orthorhombic Pa₅SbSe₄ in Immm, no. 71 was studied in ML-r2SCAN+rVV10, where its wavelength of the dip in reflectivity equals 474 nm.

Within ML-DFT (r2SCAN), tetragonal AuNb₁₂ in I4/mmm, no. 139 is found to have a wavelength of the dip in reflectivity of 415 nm.

Within ML-DFT (r2SCAN), tetragonal Al₅PdAg₄ in P4/mmm, no. 123 is found to have a wavelength of the dip in reflectivity of 561 nm.

Within ML-DFT (r2SCAN), TiV2Co in F-43m is found to have a wavelength of the dip in reflectivity of 457 nm.

hexagonal Al₆ZnGa₈Fe₃Rh₆ in P-6m2, no. 187 was studied in ML-DFT (r2SCAN), where its wavelength of the dip in reflectivity equals 495 nm.

Within ML-DFT (r2SCAN), monoclinic Ti₆GaCu₉Sn₄ in Cm, no. 8 is found to have a wavelength of the dip in reflectivity of 464 nm.

Within ML-DFT (r2SCAN), Pd4GaSn5 in P4/mmm is found to have a wavelength of the dip in reflectivity of 529 nm.

tetragonal La₅SbSe₄ in I4/mmm, no. 139 was studied in ML-r2SCAN+rVV10, where its wavelength of the dip in reflectivity equals 589 nm.

monoclinic La₃Au₄Ge₄ in C2/m, no. 12 was studied in ML-DFT (r2SCAN), where its wavelength of the dip in reflectivity equals 546 nm.

Within ML-DFT (r2SCAN), tetragonal LaSnBRu₂ in I4/mmm, no. 139 is found to have a wavelength of the dip in reflectivity of 590 nm.

trigonal PdTi₂Te₆ in P-31m, no. 162 was studied in ML-r2SCAN+rVV10, where its wavelength of the dip in reflectivity equals 580 nm.

monoclinic Zr₃BiTe in P2₁/m, no. 11 was studied in ML-r2SCAN+rVV10, where its wavelength of the dip in reflectivity equals 451 nm.